- Ta₂N (101̄0) (P3̄1m) grown on RbErO₂ (101̄4) (R3̄m): ML-r²SCAN+rVV10 (remark: this method failed a lab check) work of separation 1.7 J/m²
- ZrSb₂ (101̄) (C2/m) grown on Co₂AlSi₂ (0001) (P3̄m1): ML-r²SCAN+rVV10 (remark: this method failed a lab check) work of separation 1.4 J/m²
- F-43m BeS(110) on Fm-3m HfO2(110): ML-r²SCAN+rVV10 (remark: this method failed a lab check) work of separation 1.5 J/m²
- Fm-3m LiBr(100) on R-3 CaSnF6(10-10): ML-r²SCAN+rVV10 (remark: this method failed a lab check) work of separation 0.4 J/m²
- Cmcm CrB(010) on Pm-3m BaSnO3(100): ML-r²SCAN+rVV10 (remark: this method failed a lab check) work of separation 3.1 J/m²
- P3121 GeO2(10-11) on I-4 Cu2ZnSnS4(001), fit 2: ML-r²SCAN+rVV10 (remark: this method failed a lab check) work of separation 1.3 J/m²
- RbSmSe₂ (101̄4) (R3̄m) grown on GaP (110) (F4̄3m): ML-r²SCAN+rVV10 (remark: this method failed a lab check) work of separation 0.5 J/m²
- KNbO₃ (100) (Amm2) grown on LuN (100) (Fm3̄m): ML-r²SCAN+rVV10 (remark: this method failed a lab check) work of separation 0.6 J/m²
- R-3m PtCoO2(01-12) on Pnma Ni2Ge(101): ML-r²SCAN+rVV10 (remark: this method failed a lab check) work of separation 2.3 J/m²
- AlN (101̄0) (P6₃mc) grown on InN (112̄0) (P6₃mc): ML-r²SCAN+rVV10 (remark: this method failed a lab check) work of separation 2.0 J/m²
- SrMg (110) (Pm3̄m) grown on BiPO₄ (101̄0) (P3₁21): ML-r²SCAN+rVV10 (remark: this method failed a lab check) work of separation 2.4 J/m²
- Cs₂PtCl₆ (100) (Fm3̄m) grown on LuRh₂ (111) (Fd3̄m): ML-r²SCAN+rVV10 (remark: this method failed a lab check) work of separation 1.1 J/m²
- F-43m AlP(100) on C2/m Al2O3(100): ML-r²SCAN+rVV10 (remark: this method failed a lab check) work of separation 0.8 J/m²
- La₂Si₂O₇ (011) (P2₁/c) grown on TiSi (110) (Pnma): ML-r²SCAN+rVV10 (remark: this method failed a lab check) work of separation 1.2 J/m²
- CaTiO₃ (100) (Pnma) grown on CaO (100) (Fm3̄m): ML-r²SCAN+rVV10 (remark: this method failed a lab check) work of separation 0.7 J/m²
- Cu₂GeTe₃ (010) (Imm2) grown on YP (100) (Fm3̄m): ML-r²SCAN+rVV10 (remark: this method failed a lab check) work of separation 0.6 J/m²
- ScVO₄ (100) (I4₁/amd) grown on ZrB₂ (101̄1) (P6/mmm): ML-r²SCAN+rVV10 (remark: this method failed a lab check) work of separation 1.7 J/m²
- PbI₂ (0001) (P6₃mc) [4H polytype] grown on MgO (100) (Fm3̄m): ML-r²SCAN+rVV10 (remark: this method failed a lab check) work of separation 0.3 J/m²
- Fm-3m Ir2P(100) on Pnma PtGe(101): ML-r²SCAN+rVV10 (remark: this method failed a lab check) work of separation 4.1 J/m²
- Cu₃PSe₄ (010) (Pmn2₁) grown on LaAlO₃ (110) (Pm3̄m), lattice match 2: ML-r²SCAN+rVV10 (remark: this method failed a lab check) work of separation 0.7 J/m²
- ScPt₃ (111) (Pm3̄m) grown on FeNi (101) (P4/mmm), lattice match 2: ML-r²SCAN+rVV10 (remark: this method failed a lab check) work of separation 4.4 J/m²
- BaO (100) (Fm3̄m) grown on InSe (0001) (R3m), lattice match 2: ML-r²SCAN+rVV10 (remark: this method failed a lab check) work of separation 0.3 J/m²
- Pd₇Se₂ (001) (P2₁/c) grown on Ag₃AsS₃ (112̄0) (R3c): ML-r²SCAN+rVV10 (remark: this method failed a lab check) work of separation 1.5 J/m²
- KPrS₂ (101̄4) (R3̄m) grown on InSe (0001) (P6₃/mmc): ML-r²SCAN+rVV10 (remark: this method failed a lab check) work of separation 0.3 J/m²